Estimates for ideal, clean interfaces

Q: What does estimated r²SCAN+rVV10 give for the MgBe₂N₂ (10-11) (P-3m1)/AlP (100) (F-43m) interface?
A: The interfacial work of separation is 1.12 J m⁻².

Q: What does estimated r²SCAN+rVV10 give for the LiZn (111) (Fd-3m)/WS₂ (0001) (P6₃/mmc) interface (remark: this method failed a lab check: work of separation)?
A: The interfacial work of separation is 0.74 J m⁻².

Task: estimate the estimated r²SCAN+rVV10 result for P63/mmc TiSe(10-10) on I-42d CdSiAs2(110) (remark: this method failed a lab check: work of separation).
Answer: interfacial work of separation 0.68 J m⁻²

Task: estimate the estimated r²SCAN+rVV10 result for the LiGa (100) (Fd-3m)/BaSe (100) (Fm-3m) interface (remark: this method failed a lab check: work of separation).
Answer: interfacial work of separation 0.5 J m⁻²